A fitted model's guesses for possibly hypothetical materials (not first-principles results)

When the Si₁₋ₓGeₓ (x = 0.28125)–Si₁₋ₓGeₓ (x = 0.3125) heterointerface grown on Si₀.₈₄₃₇₅Ge₀.₁₅₆₂₅(001) is calculated with ML-HSE06 + spin-orbit coupling (remark: this method failed a lab check), the conduction band lineup (second layer measured from the first layer) is 0.02 eV.
We ran ML-r²SCAN+rVV10 on Cu(111) on KBr(110) (rock salt structure) (remark: this method failed a lab check) and found that its interface separation energy is 0.47 J m-2.